Compound  Symmetry  Case  Functional  Result
Y7Ti2In6Ge2Os2Pt2  R-3m  -  ML-r2SCAN  Poisson ratio 0.28
triclinic C12H14MoO3Si  P-1, #2  -  ML-r²SCAN+rVV10  density 1.7 g/cm³
tetragonal Al3Co3La  P4/nmm, #129  -  ML-r2SCAN  resistivity times mean free path along best axis 18 ×10⁻¹⁶ Ω m²
hexagonal Tc2MoC2  P-6m2, #187  -  ML-PBEsol  net magnetic moment 0.00 μB/atom
rhombohedral YTlS2  R-3m, #166  -  ML-r²SCAN+rVV10  mean sound speed 2.6 km/s
Ag2(FO2)(FO3)  P1  -  ML-r2SCAN  distance to the next conduction band 0.3 eV
orthorhombic Li3Rb2F5  Ibam, #72  -  ML-r²SCAN shifted to the HSE06 gap  onset of direct absorption at 10 per μm 9.6 eV
orthorhombic SeSnO4  Cmmm, #65  -  ML-r²SCAN+U  Debye temperature of the mean phonon frequency 702 K
monoclinic Si17H15FOS  P21, #4  -  ML-r²SCAN with spin–orbit coupling  valence spin splitting 0.0 meV
monoclinic AlGaNiO4  Cm, #8  300 K  ML-r²SCAN+U  frequency below which heat is carried (90%) 205 cm-1
Ba3Au2Ga4  C2/m  -  ML-r2SCAN  Poisson ratio 0.32
monoclinic Y4Sr2Sb3Te11  P21/m, #11  -  ML-r²SCAN+rVV10  Young's modulus 55 GPa
C24H12F4O8S8  C2/m  -  ML-r²SCAN with spin–orbit coupling  r2SCAN gap with the coupling 1.2 eV
rhombohedral Hf2NV3  R-3m, #166  -  ML-r2SCAN  elastic constant (C11) 262 GPa
rhombohedral Ir3Ti2Ca  R3m, #160  -  ML-r2SCAN  interband ε2 (0.75 eV) 29
cubic Ca6Ge2N  Fm-3m, #225  -  ML-r2SCAN  states at the Fermi level 0.37 per eV per atom